Output of a DFT surrogate for possibly hypothetical materials.

Q: What does ML-r2SCAN+rVV10 with HSE06 band edges give for Pt (111)/KTaO3 (110)?
A: The φ_Bn is 0.3 eV.